Estimates for ideal, clean interfaces

compound; theory; ideal work of separation [J/m^2]
film of orthorhombic CsS (101) on SiO2 (100) [I-42d]; ML-r2SCAN+rVV10; 0.77
P63/mmc Lu(10-10) on Fm-3m YH2(110); ML-r2SCAN+rVV10; 2.55